Surrogate-model predictions for possibly hypothetical materials

ML-r2SCAN with HSE06 band edges run on ScVO8Se2 in No. 14, Sc_i (remark: further charges may be stable) finished: trap level Et − Ev (-/0) = 3.2 eV
an ML model of the study of adsorption in HSE06 (starting from r2SCAN's structures) run on (110) Cu5SiSb surface in No. 43 finished: E_ads(S) from HSE06 = -0.9 eV
ML-r2SCAN+rVV10 run on amorphous Hf58Al27Nb15 oxide (remark: a learned potential made the glass) finished: elastic modulus = 142 GPa
ML-r2SCAN run on Cs-Pd-Pt-Ga compound CsPdPtGa2 in No. 129, (102)-oriented surface finished: workfunction = 2.9 eV
ML-r2SCAN run on Pt4Pd5Co4Ti5Sc2 in No. 8 finished: formation energy per atom = -0.7 eV per atom
ML-r2SCAN run on SnCoY7Li24GeO32 in No. 9 finished: predicted bandgap energy = 1.2 eV
ML-r2SCAN+rVV10 run on Ca3WO6(010)/TiO2(100) [P42/mnm] stack (remark: this method failed a lab check) finished: work of separation (WoS) = 1.9 J/m2
ML-r2SCAN run on Ra4Co6Hg2Te3S9 in Cmcm finished: electron band mass = 3 mₑ
ML-r2SCAN run on SiO2/HfO2 (amorphous, oxide dipole layer with Ag/Ga = 50/50) (remark: a learned potential made the glass; this method failed a lab check; the HfO2 is largely crystalline) finished: change in threshold voltage = -0.62 V
ML-r2SCAN with HSE06 band edges run on calcium palladium oxide (Ca2PdO4) in No. 55, Th_Ca (remark: further charges may be stable) finished: trap level Et − Ev (0/+) = 1.8 eV
ML-r2SCAN run on yttrium tungsten nitride (Y3WN5) in No. 12, (31-2)-oriented surface finished: surface energy per unit area = 1.2 J/m2
ML-HSE06 run on Pr2S5U in Pnma, uranium antisite on the sulfur site (remark: further charges may be stable; 4f levels left out) finished: trap level Et − Ev (0/+) = 1.2 eV